Q: What does ML-r²SCAN give for ScFe3 in R-3m?
A: The bulk modulus B is 125 GPa.